Output of a DFT surrogate for known or invented materials (not calculations)

formula	theory	unrelaxed work of separation [J/m²]
1L-α-In2Se3 (octahedral In down)/graphite interface	ML-r2SCAN+rVV10	0.32
1L-BiOI/VTe2 interface	ML-r2SCAN+rVV10	0.23